* FrSrVO4 [P21/m]: ML-DFT-r2SCAN hole density of states mass 10.4 m_e
* NaTlHgF6 [No. 102]: ML-DFT-r2SCAN hole density of states mass 8.6 m_e